Surrogate-model predictions

Task: estimate the ML-r2SCAN+rVV10 result for orthorhombic W2C (101) grown on trigonal ThCu2P2 (0001) (remark: this method failed a lab check: work of separation).
Answer: separation work 2.92 J/m2

Task: estimate the ML-r2SCAN+rVV10 result for a Zr (0001) coating on Zr-ended CaZrO3 (010) (orthorhombic perovskite structure) (remark: this method failed a lab check: a work of adhesion's change between two substrates).
Answer: ideal work of separation (W_sep) 2.13 J/m2